Values estimated by a neural network for real and hypothetical materials (not first-principles results)

crystal  functional  remark  estimated Tauc gap [eV]
amorphous Zr54Pb46 oxide  ML-r2SCAN with HSE06's shift  a learned potential made the glass; this method failed a lab check  3.2
Ge-Si-Hf-O glass (cation ratio Ge:Si:Hf = 64:19:17)  ML-r2SCAN with HSE06's shift  a learned potential made the glass; this method failed a lab check  5.2
tin hafnium yttrium oxide glass (Hf/(Sn+Hf+Y) = 0.27, Y/(Sn+Hf+Y) = 0.15)  ML-r2SCAN with HSE06's shift  a learned potential made the glass; this method failed a lab check  3.4
amorphous In88Ti12 oxide  ML-r2SCAN with HSE06's shift  a learned potential made the glass; this method failed a lab check  2.5
lanthanum titanium hafnium oxide glass (Ti/(La+Ti+Hf) = 0.41, Hf/(La+Ti+Hf) = 0.08)  ML-r2SCAN with HSE06's shift  a learned potential made the glass; this method failed a lab check  4.6
hafnium tantalum silicon oxide glass (Hf0.85Ta0.08Si0.07O2.04)  ML-r2SCAN with HSE06's shift  a learned potential made the glass; this method failed a lab check  5.2
amorphous Ge19S18Se54Si9  ML-r2SCAN with HSE06's shift  a learned potential made the glass; this method failed a lab check  1.9
amorphous Si57Ti28Y15 oxide  ML-r2SCAN with HSE06's shift  a learned potential made the glass; this method failed a lab check  4.6
silicon titanium boron phosphorus oxide glass (Ti/(Si+Ti+B+P) = 0.24, B/(Si+Ti+B+P) = 0.22, P/(Si+Ti+B+P) = 0.08)  ML-r2SCAN with HSE06's shift  a learned potential made the glass; this method failed a lab check  4.8
titanium silicon gallium oxide glass (Si/(Ti+Si+Ga) = 0.37, Ga/(Ti+Si+Ga) = 0.2)  ML-r2SCAN with HSE06's shift  a learned potential made the glass; this method failed a lab check  4.4
LaHfYON glass (28.7 at.% La, 7 at.% Hf, 5.3 at.% Y, 47.2 at.% O and 11.8 at.% N)  ML-r2SCAN with HSE06's shift  a learned potential made the glass; this method failed a lab check  3.3
Te-Ge-Se-Sb glass (33 at.% Ge, 17 at.% Se and 15 at.% Sb, balance Te)  ML-r2SCAN with HSE06's shift  a learned potential made the glass; this method failed a lab check  0.6
amorphous Y44Hf30Zr26 oxide  ML-r2SCAN with HSE06's shift  a learned potential made the glass; this method failed a lab check  5.3
amorphous Si60La35B5 oxide  ML-r2SCAN with HSE06's shift  a learned potential made the glass; this method failed a lab check  6.5
Se-Te glass (31 at.% Te, balance Se)  ML-r2SCAN with HSE06's shift  a learned potential made the glass; this method failed a lab check  0.9
K-Ga-Se glass (31 at.% Ga and 25 at.% Se, balance K)  ML-r2SCAN with HSE06's shift  a learned potential made the glass; this method failed a lab check  1.8
Nb-Ga-Se glass (31 at.% Ga and 2 at.% Se, balance Nb)  ML-r2SCAN with HSE06's shift  a learned potential made the glass; this method failed a lab check  2.8
aluminum lithium silicon oxide glass (Li/(Al+Li+Si) = 0.4, Si/(Al+Li+Si) = 0.17)  ML-r2SCAN with HSE06's shift  a learned potential made the glass; this method failed a lab check  5.8
S-Sb-Si glass (32 at.% Sb and 26 at.% Si, balance S)  ML-r2SCAN with HSE06's shift  a learned potential made the glass; this method failed a lab check  1.0
ZrTiLaON glass (16.8 at.% Zr, 14.9 at.% Ti, 5.6 at.% La, 44.5 at.% O and 18.2 at.% N)  ML-r2SCAN with HSE06's shift  a learned potential made the glass; this method failed a lab check  3.3
silicon titanium yttrium oxide glass (Ti/(Si+Ti+Y) = 0.24, Y/(Si+Ti+Y) = 0.08)  ML-r2SCAN with HSE06's shift  a learned potential made the glass; this method failed a lab check  4.7
lanthanum tantalum oxide glass (Ta/(La+Ta) = 0.32)  ML-r2SCAN with HSE06's shift  a learned potential made the glass; this method failed a lab check  5.1
SiBiON glass (31.1 at.% Si, 5.5 at.% Bi, 49.5 at.% O and 14 at.% N)  ML-r2SCAN with HSE06's shift  a learned potential made the glass; this method failed a lab check  4.3
Se-Ge-Ga glass (29 at.% Ge and 15 at.% Ga, balance Se)  ML-r2SCAN with HSE06's shift  a learned potential made the glass; this method failed a lab check  1.3
tin gallium hafnium oxide glass (Sn0.83Ga0.12Hf0.05O1.94)  ML-r2SCAN with HSE06's shift  a learned potential made the glass; this method failed a lab check  2.4
Te-S-As glass (26 at.% S and 17 at.% As, balance Te)  ML-r2SCAN with HSE06's shift  a learned potential made the glass; this method failed a lab check  0.7
amorphous Sb28Te19S53  ML-r2SCAN with HSE06's shift  a learned potential made the glass; this method failed a lab check  1.2
zirconium lanthanum oxide glass (Zr0.82La0.18O1.91)  ML-r2SCAN with HSE06's shift  a learned potential made the glass; this method failed a lab check  5.2
titanium zirconium aluminum oxide glass (Zr/(Ti+Zr+Al) = 0.21, Al/(Ti+Zr+Al) = 0.11)  ML-r2SCAN with HSE06's shift  a learned potential made the glass; this method failed a lab check  4.1
silicon magnesium boron oxide glass (Mg/(Si+Mg+B) = 0.38, B/(Si+Mg+B) = 0.16)  ML-r2SCAN with HSE06's shift  a learned potential made the glass; this method failed a lab check  6.3
S-As-Ge-Si glass (21 at.% As, 16 at.% Ge and 14 at.% Si, balance S)  ML-r2SCAN with HSE06's shift  a learned potential made the glass; this method failed a lab check  1.7
bismuth magnesium oxide glass (Mg/(Bi+Mg) = 0.49)  ML-r2SCAN with HSE06's shift  a learned potential made the glass; this method failed a lab check  3.2